Predictions of a model fitted to DFT for known or invented materials:

We ran ML-r2SCAN with hybrid band edges on amorphous Y2O3 on Si (remark: a learned potential made the glass; this method failed a lab check) and found that its conduction band offset (Y$_2$O$_3$ minus Si) is 1.57 eV.

When Ge with an amorphous P$_{0.9}$Al$_{0.1}$O$_{2.4}$ overlayer is calculated with ML-r2SCAN with hybrid band edges (remark: a learned potential made the glass; this method failed a lab check), the conduction band offset (P$_{0.9}$Al$_{0.1}$O$_{2.4}$ minus Ge) is 4.65 eV.

When amorphous Mg0.6Hf0.4O0.85N0.37 on monolayer MoS2 is calculated with ML-r2SCAN with hybrid band edges (remark: a learned potential made the glass; this method failed a lab check), the conduction band offset (Mg$_{0.6}$Hf$_{0.4}$O$_{0.85}$N$_{0.37}$ minus MoS$_2$) is 2.53 eV.

We ran ML-r2SCAN with hybrid band edges on InP with an amorphous Tm$_{0.8}$Zn$_{0.2}$O$_{1.4}$ overlayer (remark: a learned potential made the glass; this method failed a lab check; 4f levels left out) and found that its conduction band offset (Tm$_{0.8}$Zn$_{0.2}$O$_{1.4}$ minus InP) is 2.00 eV.

When Ga$_2$AsSb with an amorphous SiTiO$_4$ overlayer is calculated with ML-r2SCAN with hybrid band edges (remark: a learned potential made the glass; this method failed a lab check), the conduction band offset (SiTiO$_4$ minus Ga$_2$AsSb) is 1.82 eV.

When InGaP$_2$ with an amorphous Mg$_2$Ga$_2$O$_5$ overlayer is calculated with ML-r2SCAN with hybrid band edges (remark: a learned potential made the glass; this method failed a lab check), the conduction band offset (Mg$_2$Ga$_2$O$_5$ minus InGaP$_2$) is 0.63 eV.

We ran ML-r2SCAN with hybrid band edges on InP with an amorphous HfTiO$_4$ overlayer (remark: a learned potential made the glass; this method failed a lab check) and found that its conduction band offset (HfTiO$_4$ minus InP) is 1.69 eV.

When amorphous La0.5Sc0.5O0.91N0.39 on monolayer WSe2 is calculated with ML-r2SCAN with hybrid band edges (remark: a learned potential made the glass; this method failed a lab check), the conduction band offset (La$_{0.5}$Sc$_{0.5}$O$_{0.91}$N$_{0.39}$ minus WSe$_2$) is 2.28 eV.

We ran ML-r2SCAN with hybrid band edges on amorphous Zr0.6Cd0.4O1.6 on GaN (remark: a learned potential made the glass; this method failed a lab check) and found that its conduction band offset (Zr$_{0.6}$Cd$_{0.4}$O$_{1.6}$ minus GaN) is 0.44 eV.

When amorphous Hf0.9Si0.1O2 on GaN is calculated with ML-r2SCAN with hybrid band edges (remark: a learned potential made the glass; this method failed a lab check), the conduction band offset (Hf$_{0.9}$Si$_{0.1}$O$_2$ minus GaN) is 2.10 eV.

When single-layer WS$_2$ with an amorphous Pr$_{0.6}$Al$_{0.4}$O$_{1.5}$ overlayer is calculated with ML-r2SCAN with hybrid band edges (remark: a learned potential made the glass; this method failed a lab check; 4f levels left out), the conduction band offset (Pr$_{0.6}$Al$_{0.4}$O$_{1.5}$ minus WS$_2$) is 3.10 eV.

We ran ML-r2SCAN with hybrid band edges on amorphous Si0.8Ga0.2O1.63N0.18 on InP (remark: a learned potential made the glass; this method failed a lab check) and found that its conduction band offset (Si$_{0.8}$Ga$_{0.2}$O$_{1.63}$N$_{0.18}$ minus InP) is 3.46 eV.

When single-layer WSe$_2$ with an amorphous Si$_{0.9}$Mg$_{0.1}$O$_{1.9}$ overlayer is calculated with ML-r2SCAN with hybrid band edges (remark: a learned potential made the glass; this method failed a lab check), the conduction band offset (Si$_{0.9}$Mg$_{0.1}$O$_{1.9}$ minus WSe$_2$) is 2.14 eV.

We ran ML-r2SCAN with hybrid band edges on 4H-SiC with an amorphous ScO$_{1.09}$N$_{0.27}$ overlayer (remark: a learned potential made the glass; this method failed a lab check) and found that its conduction band offset (Sc$_1$O$_{1.09}$N$_{0.27}$ minus 4H-SiC) is 0.17 eV.

We ran ML-r2SCAN with hybrid band edges on Ge with an amorphous Pr$_{0.6}$Al$_{0.4}$O$_{1.5}$ overlayer (remark: a learned potential made the glass; this method failed a lab check; 4f levels left out) and found that its conduction band offset (Pr$_{0.6}$Al$_{0.4}$O$_{1.5}$ minus Ge) is 2.85 eV.

We ran ML-r2SCAN with hybrid band edges on amorphous Ti0.8Ge0.2O1.2 on monolayer MoTe2 (remark: a learned potential made the glass; this method failed a lab check) and found that its conduction band offset (Ti$_{0.8}$Ge$_{0.2}$O$_{1.2}$ minus MoTe$_2$) is 0.44 eV.